compound; symmetry; case; functional; remark; result
Nb₂Se₉; P1̄; antimony replacing selenium; ML-DD-RSH-CAM; further charges may be stable; transition level above valence band (+1/0) 0.26 eV
non-crystalline La₀.₄₆Si₀.₄₂B₀.₁₂O₁.₇₁; -; -; ML-r²SCAN+rVV10; a learned potential made the glass; formation energy -3.36 eV/atom
Ru₁₆Cr₁₃ (321) surface; I4̄3m; -; ML-r2SCAN; -; work function 4.34 eV
Mo; Im-3m; dilute Ba solute; ML-r2SCAN; -; heat of solution from its element 6.23 eV